Estimates, from a fitted model

compound | ML-estimated Young's modulus [gigapascals]
Ru$_6$S$_7$: 200
Cd$_2$Si: 80
Ir$_5$Fe$_{17}$Cr$_3$: 270
yttrium difluoride (YF$_2$): 100
Al$_{0.9}$Au$_{0.1}$Cl$_3$: 16
Au$_4$P$_{9.36}$Sn$_{2.64}$: 72
TaAl2: 220
Bi0.7Sb1.3Te3: 49